LuFeO3 (space group Imma)
functional: ML-PBE0
remark: without LO-TO splitting
highest phonon wavenumber at q = 0 (without LO–TO splitting): 699 1/cm

BiO4V (space group P21/c, no. 14)
functional: ML-r2SCAN meta-GGA
remark: without LO-TO splitting
highest phonon wavenumber at q = 0 (without LO–TO splitting): 912 1/cm

ZnSi6Hg3Te3Se4 (space group P-1)
functional: ML-HSEsol
remark: without LO-TO splitting
highest phonon wavenumber at q = 0 (without LO–TO splitting): 491 1/cm

Ag9BaFe2 (space group P6/mmm, no. 191)
functional: ML-r2SCAN meta-GGA
remark: without LO-TO splitting
highest phonon wavenumber at q = 0 (without LO–TO splitting): 213 1/cm

Ca4VF10 (space group P-3m1)
functional: ML-r²SCAN+U
remark: without LO-TO splitting
highest phonon wavenumber at q = 0 (without LO–TO splitting): 460 1/cm

Ni21Ge2B6 (space group C2/m)
functional: ML-r2SCAN meta-GGA
remark: without LO-TO splitting
highest phonon wavenumber at q = 0 (without LO–TO splitting): 585 1/cm

CuF2MoO3 (space group P21/m, no. 11)
functional: ML-r2SCAN meta-GGA
remark: without LO-TO splitting
highest phonon wavenumber at q = 0 (without LO–TO splitting): 978 1/cm

Al2O6U (space group P-31m, no. 162)
functional: ML-r2SCAN meta-GGA
remark: without LO-TO splitting
highest phonon wavenumber at q = 0 (without LO–TO splitting): 778 1/cm

Cr3As3S8O4 (space group C2)
functional: ML-r²SCAN+U
remark: without LO-TO splitting
highest phonon wavenumber at q = 0 (without LO–TO splitting): 749 1/cm

FO2ScSr (space group P4/mmm, no. 123)
functional: ML-r2SCAN meta-GGA
remark: without LO-TO splitting
highest phonon wavenumber at q = 0 (without LO–TO splitting): 637 1/cm

Ca3Gd2Ge3O12 (space group Ia-3d, no. 230)
functional: ML-r²SCANh
remark: without LO-TO splitting
highest phonon wavenumber at q = 0 (without LO–TO splitting): 817 1/cm

Rb3Se9Tl2 (space group P63/mmc, no. 194)
functional: ML-r²SCAN+rVV10
remark: without LO-TO splitting
highest phonon wavenumber at q = 0 (without LO–TO splitting): 259 1/cm

Cu3Mo3Nd6O22Ru3 (space group P-6m2, no. 187)
functional: ML-PBEsol+U
remark: without LO-TO splitting
highest phonon wavenumber at q = 0 (without LO–TO splitting): 743 1/cm

Ge6N2O12Ra3 (space group P-3, no. 147)
functional: ML-r2SCAN meta-GGA
remark: without LO-TO splitting
highest phonon wavenumber at q = 0 (without LO–TO splitting): 929 1/cm

VLiO3 (space group Cmce)
functional: ML-PBEsol+U
remark: without LO-TO splitting
highest phonon wavenumber at q = 0 (without LO–TO splitting): 998 1/cm

Ba2Cu8HoO10Sc (space group Pmc21, no. 26)
functional: ML-r2SCAN meta-GGA
remark: without LO-TO splitting
highest phonon wavenumber at q = 0 (without LO–TO splitting): 710 1/cm